ML estimates.

With ML-r2SCAN, we obtain for ordered Hf$_{0.5}$Zr$_{0.5}$Co (space group P4/mmm, #123) an interband ε2 (5 eV) of 12.2.